These calculated values have been blurred a little, so none is exact

When Cr migration by the interstitial mechanism in Ga2O3 (space group C2/m) (β-phase, charge +3, unpaired electrons: 3) is calculated with approximate r2SCAN (remark: In r2SCAN a form with the displaced host atom further from the guest, or the host further rearranged, lies up to 0.3 eV below the lowest compact form; By the program's test, r2SCAN's top is a crossing of two electronic states, and not a smooth saddle), the migration barrier (along [0 0 1]) is 1.27 eV. When S replacing O paired with Ti replacing Hf in m-hafnia is calculated with approximate HSE06, the binding energy (positive if they attract) (between neutral defects) is 0.67 eV. We ran approximate HSE06 on P on Si's site next to interstitial C in diamond cubic Si (space group Fd-3m) and found that its binding energy (positive if they attract) (Fermi level at the valence band's top) is -0.14 eV. When interstitial Cl (Cl(i)) diffusion in fluorite-type calcium fluoride (singly negative) is calculated with approximate HSE06 (remark: In r2SCAN a form with the displaced host atom further from the guest, or the host further rearranged, lies up to 0.5 eV below the lowest compact form; The lowest form's or the saddle's largest moves, in the smaller cell and then in HSE06, add up to over 0.8 Å, so HSE06's value is less sure), the migration barrier (in all three dimensions) is 0.9 eV. When Si on a lattice site paired with a C self-interstitial in cubic diamond (carbon) is calculated with approximate HSE06, the transition level above valence band (0/-2) is 3.73 eV. We ran approximate HSE06 on Mg replacing Si paired with interstitial H in α-quartz silicon dioxide (space group P3221) and found that its transition level above valence band (0/-1) is 1.77 eV. We ran approximate HSE06 on Te replacing As paired with a missing Ga atom in gallium(III) arsenide (remark: v_Ga can rearrange into a lower defect) and found that its binding energy (positive if they attract) (Te_As(+1) + v_Ga(-3) → Te_As–v_Ga(-2)) is 1.49 eV. When N replacing O paired with Si replacing Ge in rutile germania (space group P42/mnm) is calculated with approximate HSE06 (remark: N_O–Si_Ge(+5) may not be converged; N_O–Si_Ge(+4) has rearranged away from the named sites), the transition level above valence band (+5/+4) is -0.28 eV. When Zn on Cu's site next to interstitial H in Cu2O (space group Pn-3m) is calculated with approximate HSE06, the binding energy (positive if they attract) (Zn_Cu(+1) + H_i(+1) → Zn_Cu–H_i(+2)) is -0.81 eV. We ran approximate HSE06 on F on O's site next to Zr on Al's site in α-Al2O3 (space group R-3c) and found that its binding energy (positive if they attract) (F_O(+1) + Zr_Al(-1) → F_O–Zr_Al(0)) is 1.15 eV. We ran approximate r2SCAN on interstitial Ni (Ni(i)) diffusion in zircon-type hafnium orthosilicate (doubly positive, unpaired electrons: 2) and found that its migration barrier (along [0 0 1]) is 0.6 eV. When As on Ge's site next to Si on Ge's site in diamond-cubic Ge (space group Fd-3m) is calculated with approximate HSE06, the binding energy (positive if they attract) (Fermi level at the valence band's top) is -0.13 eV. When interstitial Ge (Ge(i)) diffusion in wurtzite beryllia (net charge +4) is calculated with approximate HSE06 (remark: In r2SCAN another form that isn't compact lies up to 0.2 eV below the one that the barrier counts from), the migration barrier (in all three dimensions) is 2.56 eV. We ran approximate HSE06 on Pd migration by the interstitial mechanism in YOF (space group R-3m) (rhombohedral, charge +2) (remark: In r2SCAN the search met a form with two or more host atoms on other elements' sites, 2.6 eV under the path's top; The r2SCAN search in 96 sites also met a path whose top is at only about 2.2 eV) and found that its migration barrier (within the (0 0 1) plane) is 2.72 eV. When interstitial O (O(i)) diffusion in molybdenum is calculated with approximate r2SCAN, the migration barrier (in all three dimensions) is 0.12 eV. When Ga replacing Hf paired with Y replacing Zr in monoclinic HZO (space group Pc) (ordered alloy) is calculated with approximate HSE06 (remark: the host may rearrange around Ga_Hf–Y_Zr(+2); the host may rearrange around Ga_Hf(+1); the host may rearrange around Y_Zr(+1)), the binding energy (positive if they attract) (Fermi level at the host's own trapped hole's level) is 1.2 eV.